Surrogate-model predictions

According to estimated r2SCAN+rVV10, Cd (0001) on calcium hexaboride-structured LaB6 (111) (remark: this method has passed no lab check, and failed one on pairs that react) has a work of separation (WoS) of 0.9 J m⁻².

According to estimated r2SCAN+rVV10, a film of tetragonal Mo2N (100) on orthorhombic ZnSb (010) (remark: this method failed a lab check: work of separation) has a work of interfacial separation of 1.8 J m⁻².

At the estimated r2SCAN+rVV10 level, a film of monoclinic Pt6Si5 (001) on tetragonal FePt (101) shows a work of interfacial separation of 3.8 J m⁻².

At the estimated r2SCAN+rVV10 level, a film of trigonal Pr2O2Se (01-11) on trigonal SrZn2P2 (10-11) shows a work of interfacial separation of 1.1 J m⁻².

At the estimated r2SCAN+rVV10 level, a film of monoclinic ScAl3N4 (010) [wurtzite (11-20)] on cubic CoAl2O4 (111) shows a work of interfacial separation of 2.6 J m⁻².

According to estimated r2SCAN+rVV10, P4/nmm AgLaOS(102) on Fm-3m LiI(110) has a work of interfacial separation of 0.7 J m⁻².

At the estimated r2SCAN+rVV10 level, a film of trigonal SrMg2N2 (0001) on tetragonal CuGaS2 (101) shows a work of interfacial separation of 1.1 J m⁻².

At the estimated r2SCAN+rVV10 level, a film of monoclinic YTaO4 (001) on hexagonal Na3P (0001) shows a work of interfacial separation of 0.5 J m⁻².